Estimates for ideal, clean interfaces

## hexagonal NiAs (10-11)/cubic AgCl (110) stack
estimated r²SCAN+rVV10 results
remark: this method failed a lab check: work of separation
work of separation per unit area: 1.18 J m-2

## Pna21 MgGeN2(010) on P21 HfZrO4(10-2) [ferroelectric hafnia (210)]
estimated r²SCAN+rVV10 results
work of separation per unit area: 1.6 J m-2

## R-3m PdCoO2(0001) on I-42d SiO2(101)
estimated r²SCAN+rVV10 results
remark: this method failed a lab check: work of separation
work of separation per unit area: 2.54 J m-2

## cubic LaPt2 (111)/hcp Os (10-11) stack
estimated r²SCAN+rVV10 results
work of separation per unit area: 3.97 J m-2

## orthorhombic RuSb2 (010)/rhombohedral NaRhO2 (10-14) stack
estimated r²SCAN+rVV10 results
work of separation per unit area: 1.56 J m-2

## bcc W (100)/rhombohedral CuAlO2 (01-12) stack
estimated r²SCAN+rVV10 results
remark: this method failed a lab check: work of separation
work of separation per unit area: 2.23 J m-2

## Pm-3m PrCd(111) on Fm-3m LaMg3(111)
estimated r²SCAN+rVV10 results
work of separation per unit area: 2.21 J m-2

## tetragonal BaTe3 (100)/cubic Mg2Ge (111) stack
estimated r²SCAN+rVV10 results
work of separation per unit area: 1.04 J m-2

## hexagonal Ta2GaC (0001)/hexagonal YGa2 (10-11) stack
estimated r²SCAN+rVV10 results
work of separation per unit area: 3.62 J m-2

## tetragonal CoPt (001)/fcc Al (110) stack
estimated r²SCAN+rVV10 results
work of separation per unit area: 4.98 J m-2

## C15 NdPt2 (110)/tetragonal CuAlS2 (110) stack
estimated r²SCAN+rVV10 results
remark: this method failed a lab check: work of separation
work of separation per unit area: 1.77 J m-2

## β-Mo2N (001)/emplectite BiCuS2 (001) stack
estimated r²SCAN+rVV10 results
remark: this method failed a lab check: work of separation
work of separation per unit area: 1.67 J m-2

## rhombohedral GaF3 (01-12)/tetragonal RuIn3 (001) stack
estimated r²SCAN+rVV10 results
work of separation per unit area: 0.93 J m-2

## orthorhombic V2B3 (010)/NaCl-type ThGe (100) stack
estimated r²SCAN+rVV10 results
work of separation per unit area: 4.01 J m-2

## R-3m As(0001) on Cmcm BaPdS2(010)
estimated r²SCAN+rVV10 results
remark: this method failed a lab check: work of separation
work of separation per unit area: 0.41 J m-2

## Fm-3m ScSe(100) on I-42m Cu2CdGeSe4(001)
estimated r²SCAN+rVV10 results
remark: this method failed a lab check: work of separation
work of separation per unit area: 0.57 J m-2

## cubic LaSe (100)/MoSi2-type OsAl2 (001) stack
estimated r²SCAN+rVV10 results
remark: this method failed a lab check: work of separation
work of separation per unit area: 1.66 J m-2

## TiN (001)/MoB2 (10−14) (rhombohedral MoB2 type)
estimated r²SCAN+rVV10 results
remark: this method has passed no lab check, and failed one on pairs that react
interface separation energy: 2.09 J m-2

## Pm-3m YZn(100) on Pm-3m RuAl(111)
estimated r²SCAN+rVV10 results
work of separation per unit area: 4.49 J m-2

## D022 NbGa3 (001)/cubic LaPt2 (110) stack
estimated r²SCAN+rVV10 results
work of separation per unit area: 2.77 J m-2

## fcc Cu (100)/SnSe (100) (Pnma) stack
estimated r²SCAN+rVV10 results
remark: this method failed a lab check: work of separation
work of separation per unit area: 1.2 J m-2

## fcc Ag (110)/tetragonal Pt3Ge (112) stack
estimated r²SCAN+rVV10 results
work of separation per unit area: 2.55 J m-2

## hexagonal Sc5Si3 (10-10)/ZrSi2-type HfGe2 (010) stack
estimated r²SCAN+rVV10 results
work of separation per unit area: 2.98 J m-2

## Cu3Au (111)/GeO2 (110) (rutile structure)
estimated r²SCAN+rVV10 results
remark: this method failed a lab check: a work of adhesion's change between two substrates
interface separation energy: 1.1 J m-2

## bcc Li (110)/anti-ThCr2Si2-type La2BiO2 (103) stack
estimated r²SCAN+rVV10 results
work of separation per unit area: 1.1 J m-2

## CsCl-type NdCd (110)/rhombohedral NdAlO3 (0001) stack
estimated r²SCAN+rVV10 results
remark: this method failed a lab check: work of separation
work of separation per unit area: 1.49 J m-2

## cubic Nb3Sn (111)/AlB2-type ThNi2 (10-10) stack
estimated r²SCAN+rVV10 results
work of separation per unit area: 4.49 J m-2

## hexagonal Zr (10-11)/orthorhombic Cu2SnTe3 (010) stack
estimated r²SCAN+rVV10 results
work of separation per unit area: 2.39 J m-2

## L12 NbIr3 (110)/cubic ZrIr3 (111) stack
estimated r²SCAN+rVV10 results
work of separation per unit area: 4.91 J m-2

## P63/mmc Sr(0001) on C2/m CuAl(001)
estimated r²SCAN+rVV10 results
work of separation per unit area: 2.15 J m-2

## cubic HoTe (100)/rhombohedral KErTe2 (10-11) stack
estimated r²SCAN+rVV10 results
remark: this method failed a lab check: work of separation
work of separation per unit area: 0.45 J m-2

## orthorhombic Ru2Si (100)/TaN (10-10) (P-6m2) stack
estimated r²SCAN+rVV10 results
work of separation per unit area: 3.09 J m-2